At the ML-DFT-r2SCAN level, cubic LiBeGe14Bi in F-43m shows a lowest plasmon of 16 eV.